Estimated by a model fitted to DFT

Within ML-predicted DFT (r2SCAN), diffusion of O-site C via O vacancies in lanthana (La2O3) [P-3m1] (hexagonal, -2 charge state) is found to have a migration barrier of 2.09 eV. Within ML-predicted hybrid DFT (HSE06), the Bi–Cl complex (Bi_Si–Cl_i) in diamond cubic silicon [Fd-3m] (remark: shallow levels aren't counted) is found to have a charge-state transition level (2+/0) referenced to the VBM of 0.61 eV. As on Sc's site next to Y on Sc's site in cubic Sc2O3 [Ia-3] was studied in estimated hybrid DFT (HSE06), where its binding energy (Fermi level at the conduction band minimum, > 0 is attractive) equals 0.34 eV. Within estimated hybrid DFT (HSE06), Re on Ga's site next to interstitial Li in wurtzite GaN [P63mc] is found to have a binding energy ((Re_Ga–Li_i)^4+ from Re_Ga^3+ + Li_i^+, > 0 is attractive) of -1.41 eV. Within surrogate hybrid DFT (HSE06), the Ge–Cu complex (Ge_Al–Cu_i) in sapphire (aluminum oxide) is found to have a binding energy ((Ge_Al–Cu_i)^4+ from Ge_Al^+ + Cu_i^3+, > 0 is attractive) of -1.41 eV. The N–S complex (NSi–SC) in 4H-silicon carbide was studied in surrogate hybrid DFT (HSE06), where its binding energy (Fermi level in the middle of the gap, > 0 is attractive) equals 1.68 eV. Within surrogate hybrid DFT (HSE06), the Be–Fe complex (BeAl–FeAl) in 2H-aluminum nitride (remark: shallow levels aren't counted) is found to have a charge-state transition level (0/−) under the CBM of 4.41 eV. Within ML-predicted hybrid DFT (HSE06), the K–O complex (KC–OC) in cubic diamond (carbon) is found to have a binding energy (Fermi level at the conduction band minimum, > 0 is attractive) of 3.82 eV. Within ML-estimated hybrid DFT (HSE06), the P–Si complex (PHf–SiO) in baddeleyite-type hafnia (remark: shallow levels aren't counted) is found to have a charge-state transition level (7+/5+) referenced to the VBM of 1.38 eV. Within estimated hybrid DFT (HSE06), I on N's site next to Sb on Si's site in β-Si3N4 [P63/m] is found to have a binding energy ((I_N–Sb_Si)^4- from I_N^- + Sb_Si^3-, > 0 is attractive) of 1.55 eV. Within estimated hybrid DFT (HSE06), As on Si's site next to interstitial Ge in zinc-blende SiGe [F-43m] (an ordered alloy) is found to have a binding energy (neutral pair from neutral constituents, > 0 is attractive) of 0.3 eV. Within ML-estimated hybrid DFT (HSE06), the Ga–Ti complex (GaO–TiHf) in ordered Hf0.5Zr0.5O2 [Pc] (compositionally ordered alloy) is found to have a binding energy ((Ga_O–Ti_Hf)^- from Ga_O^- + Ti_Hf^0, > 0 is attractive) of 1.16 eV. Within surrogate hybrid DFT (HSE06), P substituting for Cd adjacent to a vanadium interstitial defect in zincblende cadmium telluride [F-43m] (remark: shallow levels aren't counted) is found to have a charge-state transition level (2+/0) referenced to the VBM of 0.83 eV. Migration of the Mn interstitial in titanium dioxide (TiO2) [P42/mnm] (rutile, +2 charge state) was studied in ML-estimated hybrid DFT (HSE06), where its migration barrier equals 1.06 eV. The N–Y complex (NS–YMo) in 2H-molybdenum disulphide was studied in ML-hybrid DFT (HSE06), where its binding energy (Fermi level in the middle of the gap, > 0 is attractive) equals 0.06 eV. The Ge–Re complex (GeZn–ReZn) in IGZO (InGaZnO4) [P2/m] (compositionally ordered alloy) was studied in ML-predicted hybrid DFT (HSE06), where its binding energy (neutral pair from neutral constituents, > 0 is attractive) equals -0.39 eV. Ti on Ga's site next to interstitial H in zinc-blende GaAs [F-43m] was studied in surrogate hybrid DFT (HSE06) (remark: shallow levels aren't counted), where its charge-state transition level (0/−) referenced to the VBM equals 1.25 eV. Within surrogate hybrid DFT (HSE06), Ag on Ge's site next to Sn on Ge's site in diamond-cubic Ge [Fd-3m] is found to have a binding energy ((Ag_Ge–Sn_Ge)^- from Ag_Ge^- + Sn_Ge^0, > 0 is attractive) of 0.17 eV. Within ML-estimated hybrid DFT (HSE06), the Ba–Mo complex (BaZr–MoZr) in m-zirconium dioxide is found to have a binding energy ((Ba_Zr–Mo_Zr)^2- from Ba_Zr^2- + Mo_Zr^0, > 0 is attractive) of 0.19 eV. A vacancy of Ga next to a vacancy of Ga in β-Ga2O3 [C2/m] was studied in ML-predicted hybrid DFT (HSE06) (remark: shallow levels aren't counted), where its charge-state transition level (0/2−) referenced to the VBM equals 1.9 eV. Migration of the Al interstitial in germania (GeO2) [P42/mnm] (rutile, +1 charge state) was studied in ML-predicted DFT (r2SCAN), where its migration barrier equals 1.56 eV. Within surrogate hybrid DFT (HSE06), Na on Mg's site next to S on O's site in MgO [Fm-3m] is found to have a binding energy (Fermi level at the conduction band minimum, > 0 is attractive) of 0.05 eV. The B–Cd complex (BSi–CdSi) in alpha-quartz silica [P3221] was studied in ML-predicted hybrid DFT (HSE06), where its binding energy (neutral pair from neutral constituents, > 0 is attractive) equals 1.72 eV. Within ML-estimated hybrid DFT (HSE06), Hf on In's site next to interstitial C in zinc-blende InP [F-43m] (remark: shallow levels aren't counted) is found to have a charge-state transition level (2+/+) under the CBM of 1.17 eV. Within ML-estimated hybrid DFT (HSE06), the Zr–C complex (Zr_La–C_i) in rhombohedral LAO is found to have a binding energy ((Zr_La–C_i)^2+ from Zr_La^+ + C_i^+, > 0 is attractive) of 0.72 eV.